At the ML-r2SCAN+rVV10 level, the CuPd(110)/MoN(0001) interface (remark: this method failed a lab check) shows a contact angle θ of 67 deg.
According to ML-DFT-r2SCAN, LaTi<sub>20</sub>Sb<sub>7</sub>O<sub>48</sub> in P-1 has a vibrational contribution to the free energy at 100 K of 66 meV atom⁻¹.